# Predictions of a model fitted to DFT for materials that may not exist

Au3 Ga1 Pd6 in P1, #1 | ML-DFT-r2SCAN | ρ(300 K) 12 micro-ohm cm
Al2 Ca1 Ga1 Sb6 Ti10 in R3m, #160 | ML-DFT-PBEsol | ρ(300 K) 72 micro-ohm cm
Ca4Fe2RuC5 in C2 | ML-DFT-PBEsol | ρ(300 K) 120 micro-ohm cm
Ge1 Pd1 Ru1 in F-43m, #216 | ML-DFT-r2SCAN | ρ(300 K) 18 micro-ohm cm
Au3 Mn9 Pd12 Pt19 in P-6m2, #187 | ML-DFT-PBEsol | ρ(300 K) 22 micro-ohm cm
As3 Eu2 Zn2 in C2/m, #12 | ML-DFT-r2SCAN | ρ(300 K) 79 micro-ohm cm
Au2 In1 Mg7 in I4/mmm, #139 | ML-PBEsol with spin–orbit coupling | ρ(300 K) 10 micro-ohm cm
Au1 Sn4 in Ccce, #68 | ML-DFT-r2SCAN | ρ(300 K) 34 micro-ohm cm
Au16 Bi1 Ge4 Mn1 in Amm2, #38 | ML-DFT-r2SCAN | ρ(300 K) 38 micro-ohm cm
Ca2 Ga4 Ir1 Pd3 in P-4m2, #115 | ML-PBEsol with spin–orbit coupling | ρ(300 K) 24 micro-ohm cm
Mn7 Ti1 in Im-3m, #229 | ML-PBEsol with spin–orbit coupling | ρ(300 K) 51 micro-ohm cm
Co1 Ge1 Mn1 in Pnma, #62 | ML-DFT-PBEsol | ρ(300 K) 37 micro-ohm cm
Al4 In6 Y1 in R-3, #148 | ML-DFT-r2SCAN | ρ(300 K) 26 micro-ohm cm
LaYPtAg in P-4m2 | ML-DFT-r2SCAN | ρ(300 K) 31 micro-ohm cm
Y2Ta4BAsS2 in P-1 | ML-DFT-r2SCAN | ρ(300 K) 54 micro-ohm cm
Pd1 Sc8 Si1 Sn2 Y2 in P-4m2, #115 | ML-DFT-r2SCAN | ρ(300 K) 125 micro-ohm cm
Cs2Th3Te6 in C2/m | ML-DFT-r2SCAN | ρ(300 K) 222 micro-ohm cm
Hf1 Si2 Zn1 in Pmma, #51 | ML-DFT-PBEsol | ρ(300 K) 21 micro-ohm cm
Ta2WSn in P4/nmm | ML-DFT-r2SCAN | ρ(300 K) 41 micro-ohm cm
Al2 Ga2 Mn1 in Pn-3m, #224 | ML-DFT-r2SCAN | ρ(300 K) 36 micro-ohm cm
Co1 Pd2 in Immm, #71 | ML-DFT-PBEsol | ρ(300 K) 3.3 micro-ohm cm
Pt1 Sn1 Yb1 in P-62m, #189 | ML-PBEsol with spin–orbit coupling | ρ(300 K) 33 micro-ohm cm
Sc3MgIn in Cmcm | ML-DFT-r2SCAN | ρ(300 K) 52 micro-ohm cm
Mg1 S4 Sc8 in I4/m, #87 | ML-DFT-PBEsol | ρ(300 K) 66 micro-ohm cm
Cr1 Zn3 in P63/m, #176 | ML-DFT-PBEsol | ρ(300 K) 35 micro-ohm cm
As4 Rh1 Y6 in I4/mmm, #139 | ML-DFT-PBEsol | ρ(300 K) 65 micro-ohm cm
Mo5 Ta6 W1 in Immm, #71 | ML-DFT-r2SCAN | ρ(300 K) 7 micro-ohm cm
Ag4 Al1 In2 Sr1 in R-3m, #166 | ML-DFT-r2SCAN | ρ(300 K) 17 micro-ohm cm
C3 Cr1 Ge3 In3 Nb6 in P-6m2, #187 | ML-DFT-r2SCAN | ρ(300 K) 42 micro-ohm cm
Bi3 Te1 Yb4 in Cmmm, #65 | ML-PBEsol with spin–orbit coupling | ρ(300 K) 34 micro-ohm cm
Rh2 Si1 Y1 in P63/mmc, #194 | ML-DFT-r2SCAN | ρ(300 K) 33 micro-ohm cm
Ca4Mg3Zr3Al14 in C2/m | ML-DFT-r2SCAN | ρ(300 K) 45 micro-ohm cm